Estimates, from a fitted model

For each compound: ML-estimated heat conductivity [W/(m K)]; ML-estimated average atomic volume [Å³/atom]; ML-estimated linear thermal expansion coefficient [10⁻⁶/K]; ML-estimated hardness [GPa]
FePO (P21/c) 14.4 10.88 8.6 13.4
CaGeN2 13.4 13.22 7.2 10.1
Ge$_2$Mn$_3$S$_6$ 2.38 20.3 12.3 2.69
AsCd2 1.70 23.9 17.7 1.31
RbSe$_3$ 0.77 31.5 34.1 0.79
SrAuF5 1.21 15.94 21.8 1.86
GdZn$_4$B$_3$O$_{10}$ 2.67 11.14 6.7 7.1
Sn$_{0.2}$Os$_{1.023}$Sb$_{0.8}$ 9.9 18.63 7.7 7.3
GaCa$_3$Sb$_3$ 1.48 29.4 15.3 2.79
AlHgF4 2.05 13.19 15.2 3.49
ScNO$_3$ 3.60 12.01 17.1 2.55
Sr(HO)2 8.1 11.96 14.1 2.54
Tl$_2$WO$_4$ (thallous tungstate) 1.07 19.34 23.1 1.68
BePr1.99Cr0.01O4 (Pnma) 2.63 13.13 10.8 8.3
Cu$_{0.45}$Ag$_{0.5}$In$_{0.9}$Al$_{0.1}$Te$_2$ 1.33 31.0 8.1 1.66
Ce2Ir2O7 4.29 12.47 7.5 11.0
BiK$_9$Te$_6$ (I4/mcm) 0.66 39.7 31.7 0.74
cubic CeFe3.8Ru0.2P12 (Im-3, No. 204) 13.0 13.99 8.1 11.7
CaCuSe$_2$ 6.6 22.2 16.0 1.44
SnLi$_4$O$_4$ 5.01 10.34 16.1 4.58
RbCa0.92In0.08F3 2.58 17.74 20.3 1.12
Ba2CaAl2P4 (C2/m) 1.43 25.1 11.6 4.32
AlSn$_2$Cd$_2$P$_5$ 3.81 24.0 5.4 5.3
BaGa2GeTe6 (R3) 0.62 33.2 14.0 2.48